ML estimates for known or invented materials.

ML-r2SCAN+rVV10 run on trigonal ScSeSi (space group P-3m1) finished: Young's modulus = 62 GPa
ML-r2SCAN run on orthorhombic C4RhSc (space group Cmmm) finished: Young's modulus = 221 GPa